Formula, Space group, Method, Stiffness matrix element C66 [GPa]
Cr1 O6 Ru1 Zn1, P4_2nm, ML-DFT (r2SCAN), 193
Cd2YPtO6, P21/c, ML-DFT (r2SCAN), 66
F4 Fr2 H2 O2 Se1, Cmc2_1, ML-DFT (r2SCAN), 9
Ca5 Mg1 Pd2, I4/mcm, ML-DFT (r2SCAN), 20
YGa4P2, P42/mnm, ML-DFT (r2SCAN), 31
Mg2AgZnAl, P21/m, ML-DFT (r2SCAN), 29
B1 Sc2 Te1, Cmcm, ML-r²SCAN+rVV10, 49
CaMg5Ag2, Immm, ML-DFT (r2SCAN), 35
Al4PtIn3, P4/mmm, ML-DFT (r2SCAN), 28
Ga4 Ta5 W1, Pmmm, ML-DFT (r2SCAN), 117
Ba7Co2Ag2, P-1, ML-DFT (r2SCAN), 6
Ga1 Pd6 Sb1, Pca2_1, ML-DFT (r2SCAN), 52
CrNiSi, Pnma, ML-DFT (r2SCAN), 107
Al1 Co7 Ni1 Pd5, P4/nmm, ML-DFT (r2SCAN), 62
Ir1 La5 Zn4, Amm2, ML-DFT (r2SCAN), 22
Ga4 Rh2 Ru1, P2_12_12, ML-DFT (r2SCAN), 83
Ge2 N1 Ni1, Cmcm, ML-DFT (r2SCAN), 51
Au1 F8 Li3, P-1, ML-DFT (r2SCAN), 20
Ga4 Ir3 La2 Mg1, P2_1/c, ML-DFT (r2SCAN), 23
P4 Rh8 Zn5, Cmmm, ML-DFT (r2SCAN), 70
Rh9 Ru1 Ti2, P4/mmm, ML-DFT (r2SCAN), 189
C4H10F4Ca2O7, P2/m, ML-r²SCAN+rVV10, 18
Ir1 Si2 Sr2 Tc1, I4/m, ML-DFT (r2SCAN), 59
Mg5YS6, C2/m, ML-DFT (r2SCAN), 48